InxGa1−xSb (x = 0.625)/InxGa1−xSb (x = 0.0625) heterojunction, strained to AlSb (001) | ML-HSE06+SOC (remark: this method failed a lab check) | electron barrier from the first layer into the second 0.07 eV
Fr2Zn2(CO3)3 (I213) | ML-r2SCAN | electronic permittivity 2.57
La15LuUO27 (Cccm) | ML-r2SCAN | bulk modulus 122 GPa
La2Cu3Al5 (Pmma) | ML-r2SCAN | estimated band gap 0.00 eV
YSb on top of InAlAs2(001) | ML-r2SCAN | interface energy 0.13 J/m²
Al2O3–SiO2–Ta2O5 glass (44.7 mol% Al2O3, 48.5 mol% SiO2, 6.8 mol% Ta2O5) | ML-r2SCAN (remark: a learned potential made the glass) | formation energy -3.02 eV/atom
YNb3C3 (C2/m) | ML-r2SCAN | formation energy -0.62 eV/atom
BaGdAlTiO6 (P4mm), (101) surface plane | ML-r2SCAN | surface energy 1.30 J/m2